Estimates for ideal, clean interfaces

surrogate r2SCAN+rVV10 run on monoclinic NbSb2(001)/tetragonal Bi2O2Se(112) interface (remark: this method failed a lab check: work of separation) finished: ideal work of separation (W_sep) = 1.73 J/m2
surrogate r2SCAN+rVV10 run on orthorhombic NiSi(001)/cubic SrO(100) interface (remark: this method failed a lab check: work of separation) finished: ideal work of separation (W_sep) = 1.25 J/m2